Estimates, from a fitted model

Columns: ML-estimated highest optical phonon frequency [cm-1]; ML-estimated melting point [K]; ML-estimated thermal conductivity [W/(m K)]
KAgAs2O6 910 1002 1.66
Li2N2 1300 856 26.5
GaMnRu 260 1526 14.4
GaNdO4Sr 660 1899 2.82
Bi0.8Y0.2H3 2200 444 1.93
Br11Nb4Rb 300 1000 1.31
BaSc2Ta2N6 820 2144 3.45
Ba3Rh2F12 600 1181 1.36